Estimated by a model fitted to DFT

{"formula": "θ-Al2O3", "case": "Ag occupying one Al site directly beside the F_O substitutional defect", "xc": "ML-estimated HSE06", "binding energy (positive if they attract) (Ag_Al(0) + F_O(+1) → Ag_Al–F_O(+1)) [eV]": 0.71}
{"formula": "4H-SiC", "sg": "P63mc", "case": "complex of an In_C substitution and interstitial K", "xc": "ML-HSE06", "complex binding energy for total charge 0 [eV]": 0.83}
{"formula": "monoclinic HfO2", "case": "Hf monovacancy immediately neighbouring K at an interstitial site", "xc": "ML-HSE06", "energy lowering upon pairing, v_Hf(-1) + K_i(+1) → v_Hf–K_i(0) [eV]": 2.49}
{"formula": "wurtzite GaN", "sg": "P63mc", "case": "nearest-neighbor pair of an O_N substitution and Hf at a Ga site", "xc": "ML-estimated HSE06", "binding energy evaluated at mid-gap [eV]": -0.52}
{"formula": "monoclinic ZrO2", "case": "Si_Zr-W_Zr pair", "xc": "ML-estimated HSE06", "binding energy for Si_Zr(0) + W_Zr(+1) → Si_Zr–W_Zr(+1) [eV]": 0.35}